At the ML-r²SCAN with HSE06 band edges level, a Na atom occupying a K lattice site in potassium bifluoride (KHF2) (I4/mcm, No. 140) (at the chemical potential limit most favorable to the defect) (remark: further charges may be stable) shows a formation energy with the Fermi level at midgap of 0.23 eV.

At the ML model of the study of a defect (r²SCAN+rVV10, against HSE06's band edges) level, a Ti atom occupying an In lattice site in CdInPSe (R3m, No. 160) (remark: further charges may be stable) shows a defect formation energy at mid-gap under the most favorable growth conditions of 1.48 eV.

According to an ML model of the study of a defect (r²SCAN+rVV10, against HSE06's band edges), the H interstitial in ordered ZnTe0.75Se0.25 (P-43m, No. 215) (remark: further charges may be stable) has a defect formation energy at mid-gap under the most favorable growth conditions of 2.13 eV.

According to ML-r²SCAN+rVV10 with HSE06 band edges, a Ho atom occupying a Pd lattice site in PdGeS3 (C2/m, No. 12) (at the chemical potential limit most favorable to the defect) (remark: further charges may be stable) has a formation energy with the Fermi level at midgap of 1.44 eV.

At the ML-r²SCAN with HSE06 band edges level, interstitial Dy in Dy2S3 (C2/m) (in the growth that favours it most) (remark: further charges may be stable) shows a formation energy with the Fermi level at midgap of -1.72 eV.

According to ML-r²SCAN with HSE06 band edges, Zr on Sc's site in Ba3Sc4O9 (R-3m) (in the growth that favours it most) (remark: further charges may be stable) has a formation energy with the Fermi level at midgap of -1.15 eV.

At the ML-r²SCAN+rVV10 with HSE06 band edges level, S on the Ge site in SnGeS3 (P21/c, No. 14) (at the chemical potential limit most favorable to the defect) (remark: further charges may be stable) shows a formation energy with the Fermi level at midgap of 2.46 eV.

At the ML-r²SCAN with HSE06 band edges level, a S interstitial in hafnium disulfide (HfS2) (P21/c, No. 14) (at the chemical potential limit most favorable to the defect) (remark: further charges may be stable) shows a formation energy with the Fermi level at midgap of 1.66 eV.